Surrogate-model predictions for possibly hypothetical materials (not first-principles results)

According to ML-r²SCAN, CaCdIn4Se4S4 (3 1 0) in F-43m, no. 216 has an ionization potential (IP) of 5.77 eV.